Estimates, from a fitted model

Columns: ML-estimated bulk modulus K [GPa]; ML-estimated Debye temperature θ_D [kelvins]; ML-estimated microhardness [gigapascals]
Zn<sub>4</sub>Te<sub>3</sub>Mo<sub>4</sub>: 78, 239, 2.98
Ba<sub>3</sub>Mo<sub>2</sub>H<sub>2</sub>O<sub>10</sub>: 48.3, 270, 3.10
EuCoO3: 177, 441, 10.4
samarium oxide Sm<sub>2</sub>O (Pn-3m): 73, 266, 3.56
molybdenum oxide MoO<sub>12</sub>: 11.3, 229, 1.44
yttrium erbium sulfide Y<sub>3</sub>ErS<sub>6</sub>: 76, 304, 3.52
N0.2Ni2O0.8W3 (P4132): 337, 370, 14.7
ZnSb<sub>2</sub>C<sub>4</sub>N<sub>4</sub>: 16.0, 183, 2.20
Nd2Ga4O9: 164, 501, 11.9
neodymium titanium oxide Nd<sub>2</sub>Ti<sub>4</sub>O<sub>11</sub>: 153, 514, 8.3
Al<sub>0.33</sub>Fe<sub>0.67</sub>O<sub>2</sub>H: 157, 666, 8.2
gallium indium phosphide Ga<sub>0.99</sub>In<sub>0.01</sub>P: 86, 440, 8.8
Nb3Se8: 47.2, 223, 2.73
Au0.3Pd0.7: 187, 239, 1.35
lead copper oxide Pb<sub>0.92</sub>Cu<sub>0.08</sub>O<sub>2</sub>: 136, 277, 4.25
palladium zinc molybdenum nitride Pd<sub>1.7</sub>Zn<sub>0.3</sub>Mo<sub>3</sub>N: 288, 369, 8.4
V2F: 153, 441, 6.1
cadmium indium gallium telluride CdIn<sub>6</sub>Ga<sub>2</sub>Te<sub>13</sub>: 28.8, 169, 1.83
NbN<sub>0.504</sub>O<sub>0.056</sub> (Fm-3m): 268, 464, 12.6
Gd5Sn4: 59, 214, 2.75
EuTlCrInS<sub>6</sub>: 51, 227, 2.59
calcium lanthanum oxide Ca<sub>7</sub>LaO<sub>12</sub>: 101, 482, 6.0
Rb3Mn3Zn2Cl13: 17.2, 185, 0.82
FeMnP<sub>0.3</sub>Si<sub>0.7</sub>: 144, 507, 8.9